Estimates, from a fitted model

For each compound: ML-estimated c-axis length [Å]; ML-estimated Debye temperature [K]; ML-estimated bulk modulus B [gigapascals]; ML-estimated thermal conductivity [W/(m K)]
Gd0.95Y0.05PtMg (P-62m): 4.56 211 83 12.4
hexagonal NiBaGe3 (P6_3/mmc, #194): 9.9 313 73 26.8
tetragonal InCsBr3 (I4/mmm, #139): 13.5 132 17.4 0.55
hexagonal Mn2Na2Se3O9 (P6_3/m, #176): 9.9 322 42.6 1.98
hexagonal Ti5.02Nb0.06Si2.776Al0.144 (P6_3/mcm, #193): 5.2 565 137 10.4
tetragonal Mg3K2GeP4 (I4/mmm, #139): 11.2 340 38.5 3.10
hexagonal Ga2Mn (P6/mmm, #191): 3.54 369 78 12.0
tetragonal ErCo8.87As3.13 (I4/mmm, #139): 5.3 354 158 4.19
rhombohedral RbSbSeO (R-3m, #166): 13.9 159 23.3 0.86
hexagonal Mo2Ag3BrO7 (P6_3/mmc, #194): 8.6 205 57 0.64
hexagonal LaTe3Tm (P6_3/mcm, #193): 10.7 191 52 0.87
Zn0.99Ag0.01O (P63mc): 5.8 420 141 30.4
trigonal Ta2Ca4O9 (P-3c1, #165): 15.3 457 125 3.84
K3Re2Br9 (P63/m): 9.7 116 11.0 0.61
NdSi2Ru2B (P4/mmm): 7.0 405 156 14.9
hexagonal ordered SrMg0.5Zn1.5 (P6_3/mmc, #194): 8.9 241 34.4 22.2
Mn3FeH6O10 (R-3): 10.4 543 99 3.18
hexagonal Bi5TbNd3 (P6_3/mcm, #193): 6.7 173 64 8.2
hexagonal Mo3CuHfO12 (P6_3/m, #176): 7.7 318 60 2.29
tetragonal Ga2YCo2 (I4/mmm, #139): 10.2 350 103 21.4
LuFe1.92Cu0.08Si2 (I4/mmm): 10.8 408 144 10.3
Ca3Ge5 (P-62m): 5.2 310 54 11.4
trigonal V2TbNaK2O8 (P-3m1, #164): 6.9 362 52 2.06
hexagonal NiTmSi (P-62m, #189): 4.27 340 123 15.0
hexagonal SBi2Pt3 (P6/mmm, #191): 7.1 143 117 10.4
Cs2AgSiF6 (P-3m1): 8.7 194 28.9 0.64
hexagonal Ta0.9Hf0.1B2 (P6/mmm, #191): 3.83 649 322 65
tetragonal SnCs4Te3 (I4/mcm, #140): 14.8 100 11.9 0.50
Sr3CrHN3 (P63/m): 6.7 335 65 2.22
trigonal V2DyNa3O8 (P-3m1, #164): 6.6 398 63 2.62
hexagonal GeSn6O8 (P6_3mc, #186): 9.1 256 36.4 1.98
tetragonal NiSr2O2Br2 (I4/mmm, #139): 17.5 248 49.1 2.52